A fitted model's guesses for materials that may not exist

a Sn(110) (I41/amd)/GaAs(110) (F-43m) stack was studied in ML-r2SCAN+rVV10 (remark: this method failed a lab check), where its work of separation equals 0.9 J/m². Within ML-DFT-r2SCAN, the (010) surface of Ba2Ni3 (space group Cmcm) is found to have a work function of 2.3 eV. Y2SiO5(20-1) (C2/c) covered by GaP(110) (F-43m) was studied in ML-r2SCAN+rVV10 with HSE06 band edges, where its valence offset (film less substrate) equals 3.0 eV. Within ML-DFT-r2SCAN, the (110) facet of Ti2RuO5 (space group P21/c, #14) is found to have a surface energy of 1.2 J/m². Within ML-r2SCAN+rVV10, a-Ti0.5Ba0.38Nb0.12O1.68 (remark: a learned potential made the glass) is found to have a Young's modulus of 66 GPa. Within ML-r2SCAN with HSE06's shift, a-K0.65P0.3Y0.05O1.15 (remark: a learned potential made the glass; this method failed a lab check) is found to have a predicted Tauc gap of 5.3 eV. Within ML-DFT-HSE06, Gd on Na's site in Na3BP2 (space group P21/c) (remark: further charges may be stable; 4f levels left out) is found to have a transition level above valence band (0/-1) of 2.3 eV. Within ML-r2SCAN+rVV10, a ZnTiO3(0001) (R-3)/ThCl4(100) (I41/amd) stack (remark: this method failed a lab check) is found to have a work of separation of 0.4 J/m².